Machine-learning estimates, not calculations

Compound  Space group  Case  Functional  Remark  Result
beta-silicon nitride  P6<sub>3</sub>/m  H<sub>i</sub>–Li<sub>i</sub> center  ML-estimated HSE06  shallow levels aren't counted  transition level above valence band (+2/0) 2.33 eV
monoclinic HfO2  P21/c  vacancy of O next to interstitial vanadium (V, which isn't a vacancy)  surrogate HSE06  shallow levels aren't counted  transition level above valence band (+3/+2) 3.12 eV
alpha-quartz silica  -  Zn<sub>Si</sub>–H<sub>i</sub> center  ML-HSE06  shallow levels aren't counted  transition level above valence band (-1/-3) 7.5 eV
4H-SiC  P63mc  interstitial C next to interstitial Co  ML-HSE06  shallow levels aren't counted  transition level above valence band (+1/0) 1.77 eV
monoclinic ZrO2  P21/c  I on O's site next to Mn on Zr's site  ML-estimated HSE06  shallow levels aren't counted  transition level above valence band (+3/+2) 0.59 eV
gallium nitride  -  Ba<sub>Ga</sub>–Cd<sub>Ga</sub> center  ML-predicted HSE06  shallow levels aren't counted  transition level above valence band (-1/-2) 1.68 eV
sinoite (disilicon dinitride oxide)  -  Se<sub>O</sub>–Te<sub>N</sub> center  ML-estimated HSE06  shallow levels aren't counted  transition level above valence band (+2/+1) 0.67 eV
HfSiO4  I41/amd  Ba on Si's site next to Mo on Hf's site  surrogate HSE06  shallow levels aren't counted  transition level above valence band (-3/-4) 7.07 eV
θ-alumina  -  W<sub>Al</sub>–V<sub>O</sub> center  ML-HSE06  shallow levels aren't counted  transition level above valence band (-1/-2) 6.23 eV